{"formula": "single-layer Sb2Te3/WSi2 (110) interface", "xc": "ML-r2SCAN+rVV10", "unrelaxed W_sep [J m-2]": 1.4}
{"formula": "single-layer α-In2Se3 (octahedral In down)/TiN (110) interface", "xc": "ML-r2SCAN+rVV10", "unrelaxed W_sep [J m-2]": 3.1}